Machine-learning estimates, not calculations

Calculations on Se substituting for Ge paired with C occupying one Ge site at nearest-neighbour distance in germanium with surrogate HSE06 (remark: shallow levels aren't counted) yield a thermodynamic charge transition level (+2/+1) from the valence band of 0.3 eV. Calculations on the B_Si-Li_Si complex in β-Si3N4 [P63/m] with ML-HSE06 (remark: shallow levels aren't counted) yield an energy of the -2/-3 transition above the valence band top of 2.47 eV. Calculations on a nearest-neighbor pair of a Be_i interstitial and Be on the In site in c-In2O3 with ML-predicted HSE06 yield a defect-pair binding energy for Be_In(-1) + Be_i(+2) → Be_In–Be_i(+1) of 1.78 eV. Calculations on a Fe_i interstitial beside a Si_O substitution in HfO2 [Pca21] with estimated HSE06 (remark: shallow levels aren't counted) yield a transition level above valence band (-2/-4) of 5.67 eV. With ML-predicted HSE06, we obtain for the nearest-neighbour pair of the Co interstitial and an empty Si lattice site in Si-I a reaction energy gain for v_Si(-2) + Co_i(+1) → v_Si–Co_i(-1) of 2.04 eV. With estimated HSE06, we obtain for the Br_As-N_As complex in zinc-blende AlAs a binding energy with pair and constituents neutral of 0.36 eV. With surrogate HSE06, we obtain for N on C's site next to Sb on Si's site in 4H-SiC (remark: shallow levels aren't counted) a +1/0 level relative to the VBM of 2.18 eV. Calculations on a single Si atom replacing Al as a nearest neighbour of one Ni atom in an interstitial position in theta-Al2O3 with surrogate HSE06 yield a charge-conserving binding energy for Si_Al(-1) + Ni_i(0) → Si_Al–Ni_i(-1) of 1.06 eV. Calculations on Ca on the In sublattice with substitutional Al on the Zn site as its nearest neighbour in InGaZnO4 [P2/m] (an ordered alloy) with ML-predicted HSE06 yield a neutral-state association energy of 2.92 eV. Calculations on lithium migration by the vacancy mechanism in GaN [P63mc] (wurtzite, on Ga's site, paired with a vacancy of Ga, charge -5) with ML-predicted HSE06 yield a migration barrier of 1.93 eV. Calculations on C substituting for Si beside As substituting for O in α-quartz SiO2 with ML-HSE06 (remark: shallow levels aren't counted) yield a ε(+1/0) above the valence band maximum of 3.37 eV. With surrogate HSE06, we obtain for the Al-on-Zr substitution adjacent to Ga at a site normally held by Zr in zircon, ZrSiO4 (remark: shallow levels aren't counted) a transition level above valence band (-2/-4) of 6.44 eV.